These calculated values have been blurred a little, so none is exact.

Based on approximate r2SCAN+rVV10 with HSE06 band edges, the VBO (film relative to the substrate) for TbNiSb(110) covered by Ca3PN(110) (remark: 4f levels left out) is estimated at about 0.79 eV.
For the VBO (film relative to the substrate) for SnS(100) covered by SnO(001), the approximate r2SCAN+rVV10 with HSE06 band edges value is 0.04 eV.
Within the approximate r2SCAN+rVV10 with HSE06 band edges approximation, the VBO (film relative to the substrate) for Cu2HgSiTe4(110) covered by RbDyS2(10-14) (remark: 4f levels left out) takes the value -1.70 eV.
The predicted VBO (film relative to the substrate) for monoclinic Ga2O3(100) covered by LaCuO2(01-12), using approximate r2SCAN+rVV10 with HSE06 band edges, is about 2.0 eV.
This section concerns AlInP2(100) [zincblende (110)] covered by LaCuO2(01-12), whose VBO (film relative to the substrate) in approximate r2SCAN+rVV10 with HSE06 band edges is about -0.91 eV.
Approximate r2SCAN+rVV10 with HSE06 band edges VBO (film relative to the substrate) for Pmn21 Cu3PSe4(010) on Pnma SnS(100): -0.21 eV.
Approximate r2SCAN+rVV10 with HSE06 band edges puts the VBO (film relative to the substrate) for AlAs(110) covered by rhombohedral CuAlO2(01-12) at about -0.93 eV.
The table lists the approximate r2SCAN+rVV10 with HSE06 band edges VBO (film relative to the substrate) for InAs(111)A covered by Bi2Te2Se(0001) as about -1.21 eV.
For I-42d CuAlS2(110) on C2/c SrSiO3(11-1), the VBO (film relative to the substrate) at the approximate r2SCAN+rVV10 with HSE06 band edges level of theory is 2.2 eV.
In this work, the VBO (film relative to the substrate) for rhombohedral InSe(0001) covered by RbAu(110) at the approximate r2SCAN+rVV10 with HSE06 band edges level is 1.8 eV.
For NdOBr(001) covered by AlSb(100) (remark: 4f levels left out), the VBO (film relative to the substrate) expected from approximate r2SCAN+rVV10 with HSE06 band edges is 2.51 eV.
Checked the approximate r2SCAN+rVV10 with HSE06 band edges VBO (film relative to the substrate) for Ba2TiO4(010) covered by Cu2CdSnTe4(101) and got about 2.28 eV.
In this work, the VBO (film relative to the substrate) for MnSe(100) covered by ZnSe(100) at the approximate r2SCAN+rVV10 with HSE06 band edges level is about 0.08 eV.
For the VBO (film relative to the substrate) of AgAlO2(10-10) covered by SrTiO3(110), approximate r2SCAN+rVV10 with HSE06 band edges yields -1.4 eV.
